niobium diantimonide (001) on Mg₄Ta₂O₉(0001); ML-r²SCAN+rVV10 with HSE06 band edges (remark: this method failed a lab check); Schottky barrier Φ_n: 1.23 eV
monoclinic PbCaF₅ (C2/c, no. 15); ML-r2SCAN; hole effective mass m_p*: 4.1 m₀
orthorhombic HfTi₄W₃ (Imma, no. 74), W_Ti–Ti_W double antisite, charge: 0; ML-r2SCAN; total energy change on exchanging the positions of two nearby atoms: -0.08 eV
amorphous Ge23Se40Te37; ML-r²SCAN+rVV10 (remark: a learned potential made the glass); gravimetric density: 4.79 g/cm^3
a-HfO₁.₂₂N₀.₅₂/germanium interface; ML-r²SCAN with hybrid band edges (remark: a learned potential made the glass; this method failed a lab check); conduction band discontinuity ΔE_c (positive if higher in the insulator): 1.96 eV
TlGd3O6 (Cmc21), (100) surface; ML-r2SCAN; ionisation energy: 5.05 eV
Al2SbP (Pna21); ML-r²SCAN+rVV10; heat of formation: -0.45 eV/atom
LaCoAlAs2 (I-4m2); ML-r2SCAN; bulk modulus B: 80 GPa